Estimates, from a fitted model

# ML-estimated band gap [eV]; ML-estimated thermal expansion coefficient α [10⁻⁶/K]; ML-estimated Debye temperature [K]; ML-estimated thermal conductivity [W/(cm K)]; ML-estimated formation enthalpy [eV/atom]
Br6Cs2Se (#128): 2.20, 42.9, 124, 0.00493, -1.07
Pnma Sb2Se2.45S0.55: 1.19, 19.2, 181, 0.0090, -0.26
K2B4Se7: 2.59, 23.2, 181, 0.0218, -0.55
Ir0.1C21.9H12S2: 1.86, 31.7, 265, 0.0407, 0.11
Ga0.77In0.23Sb: 0.52, 6.5, 249, 0.084, -0.19
Ag2MgSe2: 1.39, 17.9, 199, 0.0053, -0.64
AgInSe4Si: 2.17, 8.8, 196, 0.0075, -0.53
S4Tb4Te3: 1.36, 10.7, 216, 0.0203, -1.93
RbEr2Tl3Se5: 1.63, 17.1, 160, 0.0071, -1.32
BiCa2O6P: 3.78, 11.7, 372, 0.0174, -2.72
CaGdI5: 3.64, 23.2, 124, 0.0062, -1.65
Sb0.5La0.5SeCl: 1.97, 19.2, 199, 0.0067, -1.54
Pb0.5Sr0.5S: 1.95, 16.3, 236, 0.0135, -1.46
Gd0.9Y1.1O3: 5.69, 8.8, 436, 0.0355, -3.87
Ba3GaTe5: 1.06, 17.5, 164, 0.0077, -1.49
Dy0.5Gd1.5O3: 5.23, 8.7, 372, 0.0418, -3.80